Estimates, from a fitted model

# ML-estimated elastic constant C11 [GPa]; ML-estimated coefficient of linear thermal expansion [ppm/K]; ML-estimated Debye temperature [K]; ML-estimated melting point [K]
Hf3Si 224 8.2 270 2324
Mg0.982B0.018O2H2 152 14.4 580 1010
K4Cl2O 40.5 30.3 240 871
LiZnF3 136 17.8 460 1024
Ga2Cd 76 23.0 210 452
ZrBe3 245 9.6 660 1890
Re0.85Pt0.15 596 5.7 400 2886
InTaS4 78 10.7 230 1290
MgBrF (P4/nmm) 99 19.6 310 1118
Pr0.99Lu0.01 (Fm-3m) 48.3 11.2 150 1170
Ca2.99Mg0.01Fe1.98Al0.02Si3O12 285 6.8 730 1820
Pt3Zr2 262 8.7 250 2034
BaI2Cl8 (I-4) 16.1 33.3 130 453
Ni0.05Ba0.95BrF (P4/nmm) 68 24.2 220 1233
In1.93Sn0.07O3 254 9.0 420 1994
Tl3SbSe3 30.5 22.4 110 624
Co1.564Ni0.136Sn 256 13.3 360 1317
ScSiCu2 185 14.4 400 1445
Mn0.61Ti2.39 172 9.9 370 1530
PtP 274 8.5 270 1382
Ga2Zn4S7 100 8.4 320 1463
Ni3O0.25N0.75 (P6322) 295 12.1 390 1336
ZrAlVGe 218 9.8 420 1854
Au0.57Pd0.43 227 12.9 210 1378
Mo3V7 295 7.7 380 2122
SnCdCl6 27.2 27.5 170 626
Ga6Dy 116 16.9 290 871
Y6Cs3Sb2ClO15 162 12.6 360 1997
RbAs0.75Sb0.25F6 19.5 33.6 170 539
Ge2Hf6Pt 242 8.9 290 2387
Ho0.3Sc0.7Ni2B2N 338 8.8 500 1878
AgTl 59 28.4 120 640